Values estimated by a neural network for known or invented materials (not first-principles results).

We ran ML-r2SCAN+rVV10 on tetragonal CoPt(001) deposited on cubic calcium(111) (remark: this method failed a lab check) and found that its work of separation is 3.51 J m-2.
We ran ML-HSE06 hybrid DFT on Li2Sr2Mg2SiTe3 in P-3m1 (remark: without LO-TO splitting) and found that its maximum zone-center phonon frequency (no LO-TO splitting) is 373 1/cm.
We ran ML-r2SCAN+rVV10 on a platinum(001) coating on lead fluoride (111) (remark: this method failed a lab check) and found that its work of separation is 0.84 J m-2.
When amorphous As57P26Ti17 oxide is calculated with ML-r2SCAN with HSE06's shift (remark: a learned potential made the glass; this method failed a lab check), the predicted E_g (Tauc) is 4.21 eV.